Surrogate-model predictions

| crystal | method | remark | work of separation W_sep [J m-2] |
|---|---|---|---|
| TmIn3(110) deposited on Co2FeSi(110) | ML-r²SCAN+rVV10 | - | 2.6 |
| Nb3Sn(110) deposited on Si3Ge(112) [diamond structure (110)] | ML-r²SCAN+rVV10 | this method failed a lab check: work of separation | 4.6 |
| Ga(111) deposited on ScNi2(110) | ML-r²SCAN+rVV10 | - | 3.6 |
| P21/c MoO2(010) on R-3 MgPdF6(0001) | ML-r²SCAN+rVV10 | this method failed a lab check: work of separation | 0.7 |
| R-3m Ti8C5(01-12) on P42/mnm IrO2(110) | ML-r²SCAN+rVV10 | - | 5.9 |
| Ag(110) deposited on AgAlS2(101) | ML-r²SCAN+rVV10 | this method failed a lab check: work of separation | 1.2 |
| P63/mmc TaS2(0001) on Cmcm YGe(111) | ML-r²SCAN+rVV10 | - | 1.5 |
| Ti5Se4(100) deposited on tetragonal HfO2(101) | ML-r²SCAN+rVV10 | this method failed a lab check: work of separation | 0.9 |
| BaPbO3(001) deposited on GaSb(110) | ML-r²SCAN+rVV10 | - | 1.9 |
| LiTl(100) deposited on Nb(111) | ML-r²SCAN+rVV10 | - | 2.3 |
| Ni3Si(100) deposited on ZrAl3(001) | ML-r²SCAN+rVV10 | - | 5 |
| YB12(111) deposited on PrCd(100) | ML-r²SCAN+rVV10 | - | 3.7 |
| Fe(110) deposited on Ba2Nb5O9(001) | ML-r²SCAN+rVV10 | - | 2.1 |
| Cu3Au(111) on top of MgGa2O4(001) | ML-r²SCAN+rVV10 | this method failed a lab check: a work of adhesion's change between two substrates | 0.8 |
| RuS2(100) deposited on CaS(100) | ML-r²SCAN+rVV10 | - | 1 |
| TiRu(100) deposited on Sn(100) | ML-r²SCAN+rVV10 | - | 3.9 |
| Nb3Se4(10-10) deposited on NaI(100) | ML-r²SCAN+rVV10 | this method failed a lab check: work of separation | 0.5 |
| Im-3m Mo(100) on P-3m1 Ge2Sb2Te5(0001) | ML-r²SCAN+rVV10 | this method failed a lab check: work of separation | 2.7 |
| MnPS3(001) deposited on Mg4Nb2O9(0001) | ML-r²SCAN+rVV10 | - | 0.4 |
| ZrIr3(100) deposited on VB2(10-11) | ML-r²SCAN+rVV10 | - | 4.7 |
| Fm-3m YH2(110) on Pm-3m VRh3(110) | ML-r²SCAN+rVV10 | - | 3.6 |
| Re(10-11) deposited on ErMg(111) | ML-r²SCAN+rVV10 | - | 3.6 |
| Fm-3m LaN(100) on P-31m BaSb2O6(10-12) | ML-r²SCAN+rVV10 | - | 1.5 |
| Cr2AlC(0001) deposited on MgSiAs2(001) | ML-r²SCAN+rVV10 | this method failed a lab check: work of separation | 3.2 |
| MgNb2O6(100) deposited on Ca2SnO4(010) | ML-r²SCAN+rVV10 | - | 2.2 |
| Ce(111) on top of Mg-ended KMgF3(001) | ML-r²SCAN+rVV10 | this method failed a lab check: a work of adhesion's change between two substrates | 0.7 |
| Ca2Ta2O7(100) deposited on cubic C(110) | ML-r²SCAN+rVV10 | - | 1.3 |
| Mg(0001) on IrSi(011) (MnP structure) | ML-r²SCAN+rVV10 | this method has passed no lab check, and failed one on pairs that react | 2.3 |
| Ti9Se2(100) deposited on RbNdO2(10-14) | ML-r²SCAN+rVV10 | this method failed a lab check: work of separation | 1.4 |
| BaMoO4(112) deposited on Ca3Ti2O7(100) | ML-r²SCAN+rVV10 | - | 0.9 |
| WC(10-10) deposited on Cs(100) | ML-r²SCAN+rVV10 | - | 1 |
| Ge(111) deposited on MgF2(110) | ML-r²SCAN+rVV10 | - | 0.5 |